crystal, symmetry, case, theory, remark, result
TmHfNb5N6, R-3m, -, "an ML model of the bands' velocities (r2SCAN, with PBEsol's spin-orbit correction)", -, r2SCAN plasma frequency 4.23 eV
beryllium silicon nitride, Pna21, "beryllium vacancy (V_Be) diffusion, ion charge: 2, path: the easiest", ML-HSE06 on a learned potential's paths, -, activation barrier for hopping 2.01 eV
AgNd3Se11SnZr, P63, -, ML-r2SCAN+rVV10, -, effective mass of holes 1.18 m_e
BSn2Ti6(110) slab, Fm-3m, -, ML-r2SCAN meta-GGA, -, surface energy γ 1.93 J m-2
Tl2Cd3PoI9, P-3, -, ML-r2SCAN+rVV10, -, rigidity modulus 6.8 GPa
Ag2O4Zn, Fddd, "pair of Ag_Zn and Zn_Ag antisite defects, charge: 0", ML-r2SCAN meta-GGA, -, site-exchange energy for two neighboring atoms 1.21 eV
FSbSrZn, P4/nmm, fluorine on the antimony site (F_Sb), ML-r2SCAN with HSE06 band edges, further charges may be stable, (+/0) charge transition level above the VBM 0.24 eV
HMgNaO5W, Pnma, -, ML-r2SCAN meta-GGA, -, electron effective mass m* 3.3 m_e
amorphous SiO2/HfO2 with an oxide layer of 75% Sn and 25% Nb, -, -, ML-r2SCAN meta-GGA, a learned potential made the glass; this method failed a lab check; the HfO2 is largely crystalline, threshold voltage shift -0.092 V
bilayer Nb2AgS4, -, -, ML-r2SCAN+rVV10, this method failed a lab check, work of adhesion 0.406 J m-2
Ca2(O2)Cl2, P-3m1, -, ML-r2SCAN+rVV10, -, compression modulus 28.8 GPa
K4O5W, P-1, -, ML-HSE06 hybrid DFT, -, predicted bandgap 4.78 eV
CrB-type NiB (010)/cubic GeTe (111) stack, -, -, ML-r2SCAN+rVV10, this method failed a lab check, interfacial work of separation 1.20 J m-2
Ba2Ga2Mn8O25Y4, P21/c, -, ML-HSE06 hybrid DFT, -, predicted bandgap 0.14 eV
monolayer HfSe2 on Pt(100), -, -, ML-r2SCAN+rVV10, -, unrelaxed work of separation W_sep 1.46 J m-2
CaZr17Sc4Ge2O45, C2/c, temperature: 300, ML-r2SCAN meta-GGA, -, "κL (avg., isotopically pure, 300 K, r2SCAN-BTE) 3.01 W/(m·K)"
KTh2CuO4, P-3m1, -, ML-r2SCAN meta-GGA, -, enthalpy of formation -2.85 eV atom⁻¹
GeSc2Te4, C2/m, -, ML-r2SCAN and r2SCAN+rVV10, -, ε∞ 15.2
Ag4Sr3Zn4, Immm, "neutral vacancy on the strontium sublattice (V_Sr), Sr-rich", ML-r2SCAN meta-GGA, -, ΔEf 2.37 eV
CaF8K2Th, P4/mmm, -, ML-HSE06 hybrid DFT, -, predicted bandgap 8.95 eV
cubic SrZrO3 (100)/rhombohedral SnSb2Te4 (0001), -, -, ML-r2SCAN+rVV10 with HSE06 band edges, -, VBO (SrZrO3 relative to SnSb2Te4) -1.30 eV
zinc metasilicate, Pnma, -, ML-HSE06 hybrid DFT, -, ε∞ 3.60
gallium niobate, C2/m, niobium self-interstitial (Nb_i), ML-DD-RSH-CAM, further charges may be stable, (+/0) charge transition level above the VBM 5.03 eV
cubic La (111) on a rhombohedral InGaZnO4 (11-20) substrate, -, -, ML-r2SCAN+rVV10 with HSE06 band edges, this method failed a lab check, n-SBH -0.20 eV
KTi11Nb6S10, Fm-3m, -, ML-r2SCAN meta-GGA, -, enthalpy of formation -1.12 eV atom⁻¹
HTeY, P42mc, -, ML-r2SCAN meta-GGA, -, rigidity modulus 48.5 GPa
Al3Pd2Ti, P-3m1, -, ML-r2SCAN meta-GGA, -, predicted bandgap 0.00 eV
Pb (111) deposited on SrMoO4 (112), -, -, ML-r2SCAN+rVV10 with HSE06 band edges, -, n-SBH 0.96 eV
CsClF6, R-3m, -, ML-r2SCAN meta-GGA, -, effective mass of holes 8.2 m_e
pyrite-type PdSb2 (100)/cubic ErAuSn (100) stack, -, -, ML-r2SCAN+rVV10, this method failed a lab check, interfacial work of separation 1.53 J m-2
Cl3H4NZn, P1, -, ML-HSE06 hybrid DFT, -, predicted bandgap 5.71 eV
"ZnMgS (12.5% Zn)/CdMgSe (81.25% Cd) heterojunction, coherently strained to (001)-oriented MgS0.1875Se0.8125", -, -, ML-HSE06 + SOC, this method failed a lab check, CBO (Cd0.8125Mg0.1875Se relative to Zn0.125Mg0.875S) -1.13 eV